Compound & Method & Remark & Electron barrier [eV] \\
\hline
TiH2 on 6H-SiC(000-1) & ML-r2SCAN with HSE06 band edges & this method failed a lab check & 0.39 \\